| formula | symmetry | theory | estimated band gap [eV] |
|---|---|---|---|
| Ca₄Ni₂Cu₅ | P2/m, No. 10 | ML-r2SCAN meta-GGA | 0.0 |
| BaGe(SO₄)₂ | R3̄m, No. 166 | ML-r2SCAN meta-GGA | 4.5 |
| YMo₂Si | Cmcm, No. 63 | ML-r2SCAN meta-GGA | 0.0 |
| Ba₂SrY₃Zn₄SiGe₃ | R3̄m, No. 166 | ML-r²SCAN+rVV10 | 0.0 |
| ordered BaPb₂Se₀.₃₇₅S₂.₆₂₅ | R3m, No. 160 | ML-r²SCAN+rVV10 | 1.4 |
| Cr3Fe9Cu8Ir12 | Pmm2 | ML-r2SCAN meta-GGA | 0.0 |
| BeAl2Se4 | I-4 | ML-r2SCAN meta-GGA | 3.1 |
| NaTl₂In₃F₁₂ | R3̄m, No. 166 | ML-r2SCAN meta-GGA | 4.6 |